Machine-learning estimates, not calculations

{"formula": "SiGe(110) [F-43m]/LaSeF(10-10) [P63/mmc] junction", "xc": "surrogate r2SCAN+rVV10", "work of separation [J/m2]": 0.7}
{"formula": "VIr3(110) [Pm-3m]/La2GeI2(0001) [R-3m] junction", "xc": "surrogate r2SCAN+rVV10", "remark": "this method failed a lab check: work of separation", "work of separation [J/m2]": 0.9}
{"formula": "P63/mmc Ru(0001) on P63/mmc Sr(10-11)", "xc": "surrogate r2SCAN+rVV10", "work of separation [J/m2]": 2.34}
{"formula": "NiAl(110)/Mo2N(001) (anti-anatase type) stack", "xc": "surrogate r2SCAN+rVV10", "remark": "this method has passed no lab check, and failed one on pairs that react", "work of separation [J/m2]": 3}
{"formula": "MnPd(001) [P4/mmm]/RbAu(100) [Pm-3m] junction", "xc": "surrogate r2SCAN+rVV10", "remark": "this method failed a lab check: work of separation", "work of separation [J/m2]": 1.56}
{"formula": "ZnTe(110) [F-43m]/Sr2GeSe4(100) [Ama2] junction", "xc": "surrogate r2SCAN+rVV10", "work of separation [J/m2]": 0.42}
{"formula": "P6/mmm HfB2(0001) on Fd-3m LuRh2(100)", "xc": "surrogate r2SCAN+rVV10", "work of separation [J/m2]": 4.96}
{"formula": "IrO2(100) [P42/mnm]/YPt2(110) [Fd-3m] junction", "xc": "surrogate r2SCAN+rVV10", "work of separation [J/m2]": 3.84}
{"formula": "PtSe2(0001) [P-3m1]/TaRu(101) [P4/mmm] junction", "xc": "surrogate r2SCAN+rVV10", "work of separation [J/m2]": 2.05}
{"formula": "Hf3AlN(010) [Cmcm]/Y4C5(010) [Pbam] junction", "xc": "surrogate r2SCAN+rVV10", "work of separation [J/m2]": 3.66}
{"formula": "Ccce AuSn4(010) on R32 Ni3Se2(10-11)", "xc": "surrogate r2SCAN+rVV10", "work of separation [J/m2]": 0.79}
{"formula": "Ca(111) on VC(001) (rock salt structure)", "xc": "surrogate r2SCAN+rVV10", "remark": "this method has passed no lab check, and failed one on pairs that react", "work of separation [J/m2]": 1.95}
{"formula": "Be(0001) [P63/mmc]/Ba2OTe(001) [P4/nmm] junction", "xc": "surrogate r2SCAN+rVV10", "remark": "this method failed a lab check: work of separation", "work of separation [J/m2]": 0.59}
{"formula": "Fm-3m SrF2(110) on Cmc21 K2S3(100)", "xc": "surrogate r2SCAN+rVV10", "work of separation [J/m2]": 0.33}
{"formula": "TaMoN(001) [P4/nmm]/Nb3B4(001) [Immm] junction", "xc": "surrogate r2SCAN+rVV10", "work of separation [J/m2]": 2.59}
{"formula": "TaTe4(100) [P4/mcc]/CuInS2(110) [I-42d] junction", "xc": "surrogate r2SCAN+rVV10", "remark": "this method failed a lab check: work of separation", "work of separation [J/m2]": 0.38}